Values estimated by a neural network for materials that may not exist (not simulated directly)

We ran an ML model of a learned potential on amorphous Ge16As4S80 and found that its density is 2.28 g/cm³.
When Li2TlIn2FeTe4 (I-4m2) (at 300 K) is calculated with ML-r²SCAN+rVV10, the isotopically pure lattice thermal conductivity is 0.68 W/(m K).
We ran ML-r²SCAN with HSE06 band edges on Pt3Sn/β-Ga2O3(100) (remark: this method failed a lab check) and found that its electron barrier is 0.73 eV.
We ran ML-HSE06 + SOC on the Al0.8125Ga0.1875As0.25Sb0.75/In0.25Al0.75As0.5Sb0.5 heterojunction grown on InP(001) (remark: this method failed a lab check) and found that its electron barrier from the first layer into the second is 0.02 eV.
We ran ML-r²SCAN with HSE06 band edges on Bi_{Te} in rhombohedral AgRb3Te2 (#167) (under the most favorable growth conditions for the defect) (remark: further charges may be stable) and found that its formation energy with Fermi level in mid gap is 1.63 eV.
We ran ML-r²SCAN on triclinic Cu3Na2Si6Ge4As15 (#2) and found that its static dielectric constant is 15.4.
We ran ML-r²SCAN on crystalline MoAlC2 deposited on amorphous silica (remark: a learned potential made the glass) and found that its unrelaxed work of separation is 1.29 J/m².
When cubic strontium titanate (100) covered by hexagonal technetium(10-10) is calculated with ML-r²SCAN+rVV10 with HSE06 band edges (remark: this method failed a lab check), the electron barrier is 0.41 eV.
We ran ML-r²SCAN on the (100) facet of cubic SnIr4Mg3 (#229) and found that its work function is 4.08 eV.
When trigonal Al2Ga3Sc (#164) is calculated with ML-r²SCAN, the predicted band gap is 0.00 eV.
We ran ML-r²SCAN with HSE06 band edges on O_{i} in orthorhombic NiSO4 (#63) (remark: further charges may be stable) and found that its transition level above valence band (0/-1) is 3.20 eV.
When Hf2Ta2C3 (P-3m1) is calculated with ML-r²SCAN, the predicted band gap is 0.00 eV.
We ran ML-r²SCAN+rVV10 with HSE06 band edges on ML bismuth oxychloride on a palladium(110) electrode (remark: this method failed a lab check) and found that its electron barrier is 0.01 eV.
We ran ML-r²SCAN+rVV10 on melt-quenched amorphous La0.46Hf0.31Y0.23O1.655 (remark: a learned potential made the glass) and found that its density is 6.92 g/cm³.
When a hexagonal molybdenum diselenide (0001)/hexagonal chromium disilicide (10-10) stack is calculated with ML-r²SCAN+rVV10 with HSE06 band edges, the valence offset (film less substrate) is -0.50 eV.
When triclinic Ga2Si2O9H4 (#1) is calculated with ML-r²SCAN+rVV10, the bulk modulus is 55 GPa.
We ran ML-r²SCAN on V_{Tc}^0 in orthorhombic SnTcTe (#29) (Tc-rich conditions) and found that its formation energy is 0.84 eV.
We ran ML-r²SCAN on a neutral Se vacancy in Gd4N2Se3 (C2/m) (Se-rich) and found that its formation energy is 4.42 eV.
We ran ML-r²SCAN+rVV10 on amorphous Si69Te24Ta7 oxide (remark: a learned potential made the glass) and found that its Young's modulus is 59 GPa.
We ran ML-r²SCAN+rVV10 with HSE06 band edges on Al_{Hg} in rhombohedral AlHgSbS (#160) (under the most favorable growth conditions for the defect) (remark: further charges may be stable) and found that its formation energy with Fermi level in mid gap is 0.47 eV.
We ran ML-r²SCAN+rVV10 on melt-quenched amorphous Ge0.71Zr0.18Al0.07Te0.04O1.965 (remark: a learned potential made the glass) and found that its Young's modulus is 61 GPa.
We ran ML-r²SCAN+rVV10 on the (310) facet of tetragonal Bi8SnSe (#79) and found that its work function is 4.12 eV.
We ran ML-r²SCAN on orthorhombic SnGeO (#63) and found that its predicted band gap is 0.00 eV.
When Re3Ga deposited on amorphous zirconia is calculated with ML-r²SCAN (remark: a learned potential made the glass; this method failed a lab check), the effective work function is 4.19 eV.
When orthorhombic dimolybdenum carbide (010) on top of cubic scandium monoselenide (100) is calculated with ML-r²SCAN+rVV10 (remark: this method failed a lab check), the work of separation is 2.61 J/m².
We ran ML-r²SCAN with HSE06 band edges on Al_{Si} in tetragonal SiS2 (#122) (under the most favorable growth conditions for the defect) (remark: further charges may be stable) and found that its formation energy with Fermi level in mid gap is -0.01 eV.
We ran ML-r²SCAN with HSE06 band edges on Mn_{Hf} in monoclinic HfMnSrN3 (#11) (remark: further charges may be stable) and found that its transition level above valence band (0/-1) is 1.04 eV.
We ran ML-HSE on N on C's site in SiC (P6222) (remark: further charges may be stable) and found that its transition level above valence band (+1/0) is 2.62 eV.
We ran ML-r²SCAN on the (10-10) facet of hexagonal MgO (#186) (from the bulk band edges) and found that its ionization energy is 6.04 eV.
We ran ML-r²SCAN+rVV10 on melt-quenched amorphous In0.23As0.14B0.26Te0.37 (remark: a learned potential made the glass) and found that its formation energy is -0.11 eV/atom.
When monoclinic CaBa3SeO6 (#15) is calculated with ML-HSE, the electronic permittivity is 3.74.
When K2Ni3HfSe6 (R-3m) is calculated with ML-GW (G₀W₀@r²SCAN), the predicted band gap is 1.12 eV.